# Estimates from a network trained on simulations (not first-principles results)

Q: What does ML-r2SCAN+rVV10 give for PSb₃Te₆ in Pm?
A: The directionally averaged lattice thermal conductivity κ_l at room temperature for a monoisotopic composition (Peierls–Boltzmann equation, r2SCAN) is 0.88 W/(m·K).

Q: What does ML-r²SCAN give for a-Co-Ta-P-Ni (17 at.% Ta, 11 at.% P and 9 at.% Ni, balance Co) (remark: a learned potential made the glass; the modulus is about 15% above a fully relaxed glass's)?
A: The Young's modulus is 170 GPa.

Q: What does ML-HSE give for amorphous As78Sr22 oxide (remark: a learned potential made the glass)?
A: The predicted gap with tail states is 4.34 eV.

Q: What does ML-r2SCAN+rVV10 give for amorphous As40Ta21S39 (remark: a learned potential made the glass)?
A: The Young's modulus is 38.1 GPa.